Estimates from a network trained on simulations for real and hypothetical materials (not calculations):

| Crystal | Symmetry | Method | Plasma frequency [eV] |
|---|---|---|---|
| monoclinic Sn₂AlAu₃ | Pm, No. 6 | ML-r2SCAN | 6.77 |